Within ML-DFT-r2SCAN, Al2Ni3Ge4Pt3 (P-3m1, no. 164) is found to have a cohesive energy of 4.95 eV/atom. Within ML-DFT-r2SCAN, BaSr2Fe2MoO9 (R-3, no. 148) is found to have a cohesive energy of 5.57 eV/atom. Within ML-DFT-r2SCAN, HgS15Sn8O40 (R-3m) is found to have a cohesive energy of 4.19 eV/atom. Within ML-DFT-r2SCAN, Li6EuU2N6 (P-3, no. 147) is found to have a cohesive energy of 4.53 eV/atom. La6Pu2Mg9Mn2Ni3Ge14 (P-4m2, no. 115) was studied in ML-DFT-r2SCAN, where its cohesive energy equals 3.98 eV/atom. Mn4AlRhGe (P4mm, no. 99) was studied in ML-DFT-r2SCAN, where its cohesive energy equals 3.99 eV/atom. Mg4HgSe5 (Cmc2_1, no. 36) was studied in ML-r2SCAN+rVV10, where its cohesive energy equals 3.34 eV/atom. YMgPdAg (F-43m, no. 216) was studied in ML-DFT-r2SCAN, where its cohesive energy equals 3.70 eV/atom. Ti6Fe3B3IrRu (P3m1, no. 156) was studied in ML-DFT-r2SCAN, where its cohesive energy equals 5.89 eV/atom. Within ML-DFT-r2SCAN, TaCrSi (P-62m, no. 189) is found to have a cohesive energy of 5.84 eV/atom. Y3SnN5 (P-1, no. 2) was studied in ML-r2SCAN+rVV10, where its cohesive energy equals 5.78 eV/atom. Within ML-DFT-r2SCAN, BaAgInGa2 (Imm2, no. 44) is found to have a cohesive energy of 3.00 eV/atom. Cs2Ti2Si2S (I4/mmm, no. 139) was studied in ML-DFT-r2SCAN, where its cohesive energy equals 4.04 eV/atom. Within ML-DFT-r2SCAN, Nb16Mo15Sb (Immm) is found to have a cohesive energy of 6.03 eV/atom. Within ML-DFT-r2SCAN, La2SnSi2 (Cmmm, no. 65) is found to have a cohesive energy of 4.87 eV/atom. Ni3Mg5 (P-3m1, no. 164) was studied in ML-DFT-r2SCAN, where its cohesive energy equals 2.94 eV/atom.